Learned estimates of DFT results for materials that may not exist (not simulated directly):

LaOCl (001) [P4/nmm]/AlP (110) [F-43m] junction by ML-r2SCAN+rVV10 (remark: this method failed a lab check) => work per unit area to separate the interface into two free surfaces 0.3 J/m²
ZrRu (110) [Pm-3m]/BeO2H2 (001) [P212121] junction by ML-r2SCAN+rVV10 (remark: this method failed a lab check) => work per unit area to separate the interface into two free surfaces 1.3 J/m²
SrBi2O4 (100) [C2/m]/SiO2 (10-10) [P3221] junction by ML-r2SCAN+rVV10 (remark: this method failed a lab check) => work per unit area to separate the interface into two free surfaces 1.5 J/m²
CaO2H2 (0001) [P-3m1]/In2Ge2O7 (010) [C2/m] junction by ML-r2SCAN+rVV10 (remark: this method failed a lab check) => work per unit area to separate the interface into two free surfaces 1.0 J/m²
CrSBr (001) [Pmmn]/CaB2O4 (001) [Pbcn] junction by ML-r2SCAN+rVV10 (remark: this method failed a lab check) => work per unit area to separate the interface into two free surfaces 0.2 J/m²
MgF2 (100) [P42/mnm]/Na2HgO2 (001) [I4/mmm] junction by ML-r2SCAN+rVV10 (remark: this method failed a lab check) => work per unit area to separate the interface into two free surfaces 0.2 J/m²
Ga2O3 (100) [C2/m]/Ge (100) [Fd-3m] junction, coincidence cell 2 by ML-r2SCAN+rVV10 (remark: this method failed a lab check) => work per unit area to separate the interface into two free surfaces 0.6 J/m²
As2Te3 (100) [C2/m]/SnSb2Te4 (0001) [R-3m] junction by ML-r2SCAN+rVV10 (remark: this method failed a lab check) => work per unit area to separate the interface into two free surfaces 0.3 J/m²
I4/mmm MoSi2(001) on F-43m AlAs(110) by ML-r2SCAN+rVV10 (remark: this method failed a lab check) => work per unit area to separate the interface into two free surfaces 1.4 J/m²
P-62m Pd2Si(11-21) on F-43m CdSe(100) by ML-r2SCAN+rVV10 (remark: this method failed a lab check) => work per unit area to separate the interface into two free surfaces 1.2 J/m²
Fd-3m Ge(110) on P-43m Cu3NbSe4(110), fit 2 by ML-r2SCAN+rVV10 (remark: this method failed a lab check) => work per unit area to separate the interface into two free surfaces 1.0 J/m²
V5Si3 (110) [I4/mcm]/Y6WO12 (10-11) [R-3] junction by ML-r2SCAN+rVV10 (remark: this method failed a lab check) => work per unit area to separate the interface into two free surfaces 2.2 J/m²
Pnma Ru4Si3(001) on Pnma TiSi(110) by ML-r2SCAN+rVV10 (remark: this method failed a lab check) => work per unit area to separate the interface into two free surfaces 3.7 J/m²
Ccce AuSn4(010) on Pnma NiGe(101) by ML-r2SCAN+rVV10 (remark: this method failed a lab check) => work per unit area to separate the interface into two free surfaces 1.9 J/m²
I-42m Zr3GeO8(101) on Fm-3m KCl(100), fit 2 by ML-r2SCAN+rVV10 (remark: this method failed a lab check) => work per unit area to separate the interface into two free surfaces 0.7 J/m²
Er2O2Se (0001) [P-3m1]/Cr2AlC (10-10) [P63/mmc] junction by ML-r2SCAN+rVV10 (remark: this method failed a lab check) => work per unit area to separate the interface into two free surfaces 1.0 J/m²
CuAu (101) [P4/mmm]/Ir (110) [Fm-3m] junction by ML-r2SCAN+rVV10 (remark: this method failed a lab check) => work per unit area to separate the interface into two free surfaces 3.7 J/m²
K2PtCl4 (100) [P4/mmm]/TaVO5 (010) [Pnma] junction by ML-r2SCAN+rVV10 (remark: this method failed a lab check) => work per unit area to separate the interface into two free surfaces 0.3 J/m²
Pnma NdScO3(001) on Pbam PbZrO3(100) by ML-r2SCAN+rVV10 (remark: this method failed a lab check) => work per unit area to separate the interface into two free surfaces 1.0 J/m²
Bi2Sn2O7 (110) [Fd-3m]/LiZn (110) [Fd-3m] junction by ML-r2SCAN+rVV10 (remark: this method failed a lab check) => work per unit area to separate the interface into two free surfaces 1.8 J/m²
F-43m BAs(110) on Pnma LaYO3(100), fit 2 by ML-r2SCAN+rVV10 (remark: this method failed a lab check) => work per unit area to separate the interface into two free surfaces 1.8 J/m²
TeO3 (0001) [R-3c]/LaSF (001) [P4/nmm] junction by ML-r2SCAN+rVV10 (remark: this method failed a lab check) => work per unit area to separate the interface into two free surfaces 2.2 J/m²
Nd2O2Se (01-11) [P-3m1]/NdB6 (111) [Pm-3m] junction by ML-r2SCAN+rVV10 (remark: this method failed a lab check) => work per unit area to separate the interface into two free surfaces 1.0 J/m²
I-42d AgGaS2(101) on R-3m Sb2Te3(0001) by ML-r2SCAN+rVV10 (remark: this method failed a lab check) => work per unit area to separate the interface into two free surfaces 0.3 J/m²